Neural-network predictions for materials that may not exist (not simulated directly)

compound & symmetry & system & functional & remark & transition level ε(+/0) measured down from the CBM [eV] \\
\hline
dibarium titanate (Ba₂TiO₄) & Pnma, No. 62 & substitutional Nb on the Ti site (Nb(Ti)) & ML-r2SCAN with HSE06 band edges & further charges may be stable & 1.1 \\
S₃SeW₂ & Pm, No. 6 & substitutional Re on the W site (Re(W)) & ML-r2SCAN+rVV10 with HSE06 band edges & further charges may be stable & 0.4 \\
fischesserite (Ag₃AuSe₂) & - & substitutional Br on the Se site (Br(Se)) & ML-r2SCAN with HSE06 band edges & further charges may be stable & 0.0 \\
cadmium diphosphide (CdP₂) & Pna2₁, No. 33 & substitutional O on the P site (O(P)) & ML-r2SCAN with HSE06 band edges & further charges may be stable & 1.0 \\
InAl3P4 & P-43m & P on In's site & ML-r2SCAN+rVV10 with HSE06 band edges & further charges may be stable & 0.8 \\
copper tantalum telluride (Cu₃TaTe₄) & P-43m, No. 215 & interstitial H atom (Hᵢ) & ML-r2SCAN+rVV10 with HSE06 band edges & further charges may be stable & 1.1 \\
Mg3HgTe4 & P-43m & V on Mg's site & ML-HSE & further charges may be stable & 1.0 \\
CaSe₂Sr & P4/nmm, No. 129 & substitutional Nd on the Ca site (Nd(Ca)) & ML-r2SCAN+rVV10 with HSE06 band edges & further charges may be stable; 4f levels left out & 0.1 \\
Li₂Se₃Ti & C2/m, No. 12 & substitutional F on the Se site (F(Se)) & ML-r2SCAN with HSE06 band edges & further charges may be stable & 0.1 \\
GeO₄Si & Cmmm, No. 65 & Si-on-Ge antisite (Si(Ge)) & ML-HSE & further charges may be stable & 4.5 \\
barium copper tin sulfide (BaCu₂SnS₄) & P3₁21, No. 152 & substitutional Co on the Sn site (Co(Sn)) & ML-r2SCAN with HSE06 band edges & further charges may be stable & 1.5 \\
Ga3AlP4 & P-43m & Ge on Al's site & ML-HSE & further charges may be stable & 0.1 \\
Cs₂F₆HgPd & Fm-3m, No. 225 & F interstitial (Fᵢ) & ML-HSE & further charges may be stable & 2.3 \\
MgHgSn2As4 & I-4 & Sb on Sn's site & ML-r2SCAN+rVV10 with HSE06 band edges & further charges may be stable & 0.0 \\
double perovskite InNbO₆Sr₂ & P2₁/c, No. 14 & substitutional Ho on the Sr site (Ho(Sr)) & ML-r2SCAN with HSE06 band edges & further charges may be stable; 4f levels left out & 0.9 \\
silicon(IV) oxide (SiO₂) & P3₂21, No. 154 & substitutional Te on the Si site (Te(Si)) & ML-r2SCAN with HSE06 band edges & further charges may be stable & 5.1 \\